Calculated results with some random noise added

approximate HSE06 gives an Y atom occupying a Hf site in monoclinic HfO2 (P21/c) (remark: the host may rearrange around Y_Hf(+1)) a location of ε(+1/0) above the valence band edge of 1.02 eV. approximate HSE06 predicts that Ge on Al's site next to a vacancy of Al in α-Al2O3 (remark: Ge_Al–v_Al can rearrange into a lower defect) has a 0/-1 level relative to the VBM of 1.81 eV. approximate HSE06 predicts that W occupying one Hf site in the first coordination shell of a vacancy left by a missing Hf atom in HfZrO4 (Pc) (an ordered alloy) (remark: W_Hf–v_Hf(-4) may not be converged; W_Hf–v_Hf can rearrange into a lower defect; a level of W_Hf–v_Hf may be missing) has a ε(-3/-4) referenced to the valence band edge of 4.44 eV. approximate HSE06 gives Mg substituting for Ga with Mn on the Ga sublattice as its nearest neighbour in wurtzite GaN a 0/-1 level, VBM-referenced of 1.08 eV.